Estimates, from a fitted model

By comparison, the ML-estimated lattice thermal conductivity of HgP4 is 1.63 W/(m K).
The ML-estimated band gap of BaY2S4 (Pnma) at room temperature is 2.55 electron-volts.
Key facts about MnBr
• ML-estimated heat of formation: -1.02 eV atom⁻¹
entry: tetragonal LaMnGe3 (space group I4mm, no. 107) | ML-estimated lattice constant | 4.27 Å